* CdIn4P4Se (R3m), Zr on In's site: ML-HSE06 (remark: further charges may be stable) ε(+1/0) − E_v 1.26 eV
* TiYMg (#216), (100) facet: ML-BEEF-vdW, on RPBE's structures ΔE_CO* (BEEF-vdW) -3.05 eV
* LaTi2Zn (#123): ML-r2SCAN Drude plasma frequency 3.00 eV
* BaCu(PO4)Cl (#19): ML-r2SCAN CBM effective mass 14.5 m_0